Estimates for ideal, clean interfaces

film of P-3m1 La2O3(01-11) on R3c BiAlO3(11-20) | ML-predicted r2SCAN+rVV10 | W_sep 1.34 J/m²
film of Fm-3m ZrC(100) on Pnma Co2Si(001) | ML-predicted r2SCAN+rVV10 | W_sep 2.84 J/m²
film of F-43m BeTe(110) on P63/mmc YCuO2(11-20) | ML-predicted r2SCAN+rVV10 | W_sep 1 J/m²
film of Im-3m V(100) on Pnma ZrGe(010) | ML-predicted r2SCAN+rVV10 | W_sep 3.53 J/m²
film of P63/mcm Ti5Si3(0001) on R-3m KErTe2(0001) | ML-predicted r2SCAN+rVV10 (remark: this method failed a lab check: work of separation) | W_sep 0.86 J/m²
film of Fm-3m Ir(111) on Fm-3m Ca(111) | ML-predicted r2SCAN+rVV10 | W_sep 3.43 J/m²
film of P42/mnm MoO2(001) on P21/m TiS3(001) | ML-predicted r2SCAN+rVV10 (remark: this method failed a lab check: work of separation) | W_sep 0.84 J/m²
Pbam Ca2SnO4(010) on I4/mmm Dy2O2Te(101) | ML-predicted r2SCAN+rVV10 | W_sep 1.43 J/m²
P4/nmm LaCuOSe(101) on Pmn21 Cu2HgSiS4(110) | ML-predicted r2SCAN+rVV10 | W_sep 0.75 J/m²
Fddd TiSi2(001) on Im-3m Nb(111) | ML-predicted r2SCAN+rVV10 | W_sep 4.21 J/m²
film of F-43m CdTe(110) on Fm-3m K2Te(110) | ML-predicted r2SCAN+rVV10 | W_sep 0.42 J/m²
P-3m1 SrMg2Bi2(10-11) on R-3m BaSiF6(11-20) | ML-predicted r2SCAN+rVV10 | W_sep 0.39 J/m²
Pm-3m ZrRh3(110) on R-3m NaInSe2(10-14) | ML-predicted r2SCAN+rVV10 (remark: this method failed a lab check: work of separation) | W_sep 1.97 J/m²
P4/nmm ZrSiSe(001) on Fm-3m YSe(100) | ML-predicted r2SCAN+rVV10 | W_sep 0.96 J/m²
film of R-3m Bi4Se3(0001) on I4/mmm Dy2O2Te(101) | ML-predicted r2SCAN+rVV10 (remark: this method failed a lab check: work of separation) | W_sep 0.46 J/m²
film of R-3m RbTmS2(0001) on I222 Ag2BaSnSe4(010) | ML-predicted r2SCAN+rVV10 | W_sep 0.34 J/m²